# Approximate values from a learned model for known or invented materials

According to ML-r²SCAN+rVV10, Sr₂ZnBiP [P2₁/m] (T/K = 300) has an isotopically pure lattice thermal conductivity of 1.79 W/(m K). At the ML-DFT (r2SCAN) level, Sc₁₂Au₅In [Immm] shows a bulk modulus of 83 GPa. At the ML-hybrid DFT (HSE06) level, Ba₃NiO₆ [P2₁/c] shows a predicted band gap of 1.61 eV. At the ML-r²SCAN+rVV10 level, cubic LaMg₂(100) deposited on δ-UO₃(100) (remark: this method failed a lab check) shows a work of separation of 3.02 J/m². According to ML-r²SCAN+U, Ni₄CaFeRe₂O₁₂ [C2/m] has a shear modulus of 74 GPa. At the ML-r²SCAN+rVV10 level, C₁₂H₁₂N₄(20-1) surface [P2₁/c] shows an ionization energy of 5.39 eV. According to ML-DFT (r2SCAN), Hf(SO4)2 [Pnma] has a mean electron effective mass of 1.67 m_e. At the ML-r²SCAN+U level, Mn2CaO4 [C2/c] shows a shear modulus of 58 GPa.